ML estimates for materials that may not exist (not calculations).

With ML-r2SCAN meta-GGA, we obtain for SnAg3CoS7 in P2/m (remark: without LO-TO splitting) an ω_max(Γ) of 401 1/cm.

With ML-r2SCAN meta-GGA, we obtain for TiGd2O4Te in P-1 (remark: without LO-TO splitting) an ω_max(Γ) of 731 1/cm.

With ML-PBEsol+U, we obtain for Fe2CrCaO7 in Cc (remark: without LO-TO splitting) an ω_max(Γ) of 876 1/cm.

With ML-r2SCAN+rVV10, we obtain for GaFe2KS4 in I-42m (remark: without LO-TO splitting) an ω_max(Γ) of 354 1/cm.

Calculations on Ti12K12PoS29 in P1 with ML-r2SCAN meta-GGA (remark: without LO-TO splitting) yield an ω_max(Γ) of 461 1/cm.

Calculations on gadolinium vanadate (GdVO4) in P2/c with ML-r2SCAN meta-GGA (remark: without LO-TO splitting) yield an ω_max(Γ) of 849 1/cm.

With ML-r2SCAN meta-GGA, we obtain for In3Sr9O2 in I4/mmm (remark: without LO-TO splitting) an ω_max(Γ) of 292 1/cm.

Calculations on lanthanum bromide (LaBr3) in R-3 with ML-r2SCAN+rVV10 (remark: without LO-TO splitting) yield an ω_max(Γ) of 173 1/cm.

Calculations on W2MnZn2O8 in C2/c with ML-r2SCAN+U (remark: without LO-TO splitting) yield an ω_max(Γ) of 854 1/cm.

Calculations on TeTi2Se6 in P1 with ML-r2SCAN+rVV10 (remark: without LO-TO splitting) yield an ω_max(Γ) of 323 1/cm.

With ML-r2SCAN+rVV10, we obtain for AuCsI3 in C2/m (remark: without LO-TO splitting) an ω_max(Γ) of 188 1/cm.

Calculations on K2CdSnS4 in I-42m with ML-r2SCAN+rVV10 (remark: without LO-TO splitting) yield an ω_max(Γ) of 351 1/cm.

Calculations on VPrAsO4 in P-1 with ML-r2SCANh (remark: without LO-TO splitting) yield an ω_max(Γ) of 767 1/cm.

Calculations on Hf2Sc2O7 in C2/m with ML-r2SCANh (remark: without LO-TO splitting) yield an ω_max(Γ) of 879 1/cm.

With ML-r2SCAN meta-GGA, we obtain for PdMnP in P-62m (remark: without LO-TO splitting) an ω_max(Γ) of 348 1/cm.

With ML-r2SCAN meta-GGA, we obtain for AlTcGe in C2/c (remark: without LO-TO splitting) an ω_max(Γ) of 412 1/cm.

With ML-r2SCAN meta-GGA, we obtain for Li4OsTcO6 in C2 (remark: without LO-TO splitting) an ω_max(Γ) of 695 1/cm.

Calculations on Sn3Ac2BaO10 in Cmcm with ML-r2SCAN meta-GGA (remark: without LO-TO splitting) yield an ω_max(Γ) of 734 1/cm.

With ML-r2SCANh, we obtain for AlSmCaSiO6 in R3 (remark: without LO-TO splitting) an ω_max(Γ) of 851 1/cm.

Calculations on Ru2PbO6 in P-31m with ML-r2SCANh (remark: without LO-TO splitting) yield an ω_max(Γ) of 646 1/cm.

Calculations on PbTe2O5 in Pbcn with ML-PBE0 (remark: without LO-TO splitting) yield an ω_max(Γ) of 802 1/cm.

With ML-r2SCAN+U, we obtain for CuLaO2 in P21/m (remark: without LO-TO splitting) an ω_max(Γ) of 661 1/cm.

Calculations on HoLiO2 in P21/c with ML-r2SCAN meta-GGA (remark: without LO-TO splitting) yield an ω_max(Γ) of 646 1/cm.

Calculations on Cu2BaP2S6 in P-1 with ML-r2SCAN+rVV10 (remark: without LO-TO splitting) yield an ω_max(Γ) of 584 1/cm.

With ML-r2SCAN+U, we obtain for VMnLu2O6 in C2/c (remark: without LO-TO splitting) an ω_max(Γ) of 688 1/cm.

With ML-r2SCAN+U, we obtain for FeMnNaF6 in P321 (remark: without LO-TO splitting) an ω_max(Γ) of 538 1/cm.

Calculations on NbCsCa2O6 in P21/m with ML-r2SCAN+U (remark: without LO-TO splitting) yield an ω_max(Γ) of 953 1/cm.

With ML-r2SCAN meta-GGA, we obtain for Sc3GdO6 in R-3c (remark: without LO-TO splitting) an ω_max(Γ) of 667 1/cm.

With ML-r2SCAN meta-GGA, we obtain for CdAl2S4 in Fd-3m (remark: without LO-TO splitting) an ω_max(Γ) of 444 1/cm.

Calculations on Ru2Cd2O7 in P21 with ML-r2SCAN meta-GGA (remark: without LO-TO splitting) yield an ω_max(Γ) of 762 1/cm.

Calculations on InCuSiTe4 in I-4 with ML-r2SCAN+rVV10 (remark: without LO-TO splitting) yield an ω_max(Γ) of 359 1/cm.

Calculations on LaWO4F in P1 with ML-r2SCAN meta-GGA (remark: without LO-TO splitting) yield an ω_max(Γ) of 975 1/cm.